Estimates for ideal, clean interfaces

When Nb₅B₆(010) grown on ZnSe₂(100) is calculated with ML-estimated r2SCAN+rVV10 (remark: this method failed a lab check: work of separation), the separation work is 3.5 J/m2.
We ran ML-estimated r2SCAN+rVV10 on Sb(0001) grown on Cu(110) and found that its separation work is 1.36 J/m2.
We ran ML-estimated r2SCAN+rVV10 on Na₃OCl(110) grown on LaP(100) and found that its separation work is 0.91 J/m2.
When RbTbS₂(101̄4) grown on monoclinic HfZrO₄(102̄) [ferroelectric hafnia (210)] is calculated with ML-estimated r2SCAN+rVV10, the separation work is 1.14 J/m2.
When P4/mmm CuAu(110) on P63/mcm Zr5Si3(0001) is calculated with ML-estimated r2SCAN+rVV10, the separation work is 3.24 J/m2.
We ran ML-estimated r2SCAN+rVV10 on MgAu(110) grown on cubic La₂O₃(110) (remark: this method failed a lab check: work of separation) and found that its separation work is 0.91 J/m2.
When HfN(100) grown on Hf₂N₂S(0001) is calculated with ML-estimated r2SCAN+rVV10 (remark: this method failed a lab check: work of separation), the separation work is 2.32 J/m2.
We ran ML-estimated r2SCAN+rVV10 on P-62m TaN(11-20) on Fm-3m Pd(110) and found that its separation work is 2.43 J/m2.
When SrF₂(110) grown on ZnAl₂Te₄(100) is calculated with ML-estimated r2SCAN+rVV10, the separation work is 0.16 J/m2.
When Fm-3m VN(100) on F-43m LuNiSb(100) is calculated with ML-estimated r2SCAN+rVV10 (remark: this method failed a lab check: work of separation), the separation work is 1.78 J/m2.
When Ta(110) grown on Yb(100) is calculated with ML-estimated r2SCAN+rVV10, the separation work is 2.35 J/m2.
When HfMo₂(100) grown on Ti₅Si₃(0001) is calculated with ML-estimated r2SCAN+rVV10, the separation work is 4.54 J/m2.
When CaGa₄O₇(100) grown on NbBO₄(110) is calculated with ML-estimated r2SCAN+rVV10, the separation work is 1.46 J/m2.
When Fd-3m LaRh2(111) on R-3m Ba3Nb2O8(0001) is calculated with ML-estimated r2SCAN+rVV10 (remark: this method failed a lab check: work of separation), the separation work is 1.11 J/m2.
We ran ML-estimated r2SCAN+rVV10 on SiTe₂(0001) grown on ScAs(100) and found that its separation work is 0.52 J/m2.
When Nb₃Sn(110) grown on ScNiSb(110) is calculated with ML-estimated r2SCAN+rVV10 (remark: this method failed a lab check: work of separation), the separation work is 3.05 J/m2.
We ran ML-estimated r2SCAN+rVV10 on IrSi(011) grown on RbSmS₂(0001) (remark: this method failed a lab check: work of separation) and found that its separation work is 0.35 J/m2.
We ran ML-estimated r2SCAN+rVV10 on ScPt₃(100) grown on CaGa₂As₂(101̄4) (remark: this method failed a lab check: work of separation) and found that its separation work is 2.1 J/m2.
We ran ML-estimated r2SCAN+rVV10 on NiSi(001) grown on IrO₂(100) and found that its separation work is 3.54 J/m2.
We ran ML-estimated r2SCAN+rVV10 on the NiAl(110)/In₂O₃(011̄2) (corundum structure) interface (remark: this method failed a lab check: a work of adhesion's change between two substrates) and found that its ideal work of separation (W_sep) is 2.03 J/m2.
We ran ML-estimated r2SCAN+rVV10 on Pt(111) on NiSi(011) (MnP structure) (remark: this method has passed no lab check, and failed one on pairs that react) and found that its ideal work of separation (W_sep) is 4.05 J/m2.
We ran ML-estimated r2SCAN+rVV10 on CaAl₄O₇(110) grown on CaHI(001) and found that its separation work is 0.28 J/m2.
We ran ML-estimated r2SCAN+rVV10 on Fm-3m VH2(111) on P-3m1 ZrTe2(0001) and found that its separation work is 0.55 J/m2.
When Pm-3m SrHg(110) on I4/mmm NbPd3(112) is calculated with ML-estimated r2SCAN+rVV10, the separation work is 2.47 J/m2.
When Fm-3m DyH2(110) on P-6m2 MoC(11-20) is calculated with ML-estimated r2SCAN+rVV10, the separation work is 2.87 J/m2.
We ran ML-estimated r2SCAN+rVV10 on NbC(100) grown on BaO(100) (remark: this method failed a lab check: work of separation) and found that its separation work is 0.62 J/m2.
We ran ML-estimated r2SCAN+rVV10 on Nb₂AlC(0001) grown on LaCu₂(101̄1) and found that its separation work is 3.17 J/m2.
When ZrSiSe(001) grown on PrAlO₃(011̄2) is calculated with ML-estimated r2SCAN+rVV10 (remark: this method failed a lab check: work of separation), the separation work is 0.71 J/m2.
When cubic TaN(100) grown on Nb₄N₅(001) is calculated with ML-estimated r2SCAN+rVV10, the separation work is 3.84 J/m2.
We ran ML-estimated r2SCAN+rVV10 on I4/mmm Pt2Si(100) on Im-3m Fe(110) and found that its separation work is 4.26 J/m2.
We ran ML-estimated r2SCAN+rVV10 on the Cr(110)/B-terminated HfB₂(0001) (aluminium diboride type) interface (remark: this method has passed no lab check, and failed one on pairs that react) and found that its ideal work of separation (W_sep) is 5.57 J/m2.
When NbSe₂(0001) grown on RbHoS₂(101̄4) is calculated with ML-estimated r2SCAN+rVV10 (remark: this method failed a lab check: work of separation), the separation work is 0.37 J/m2.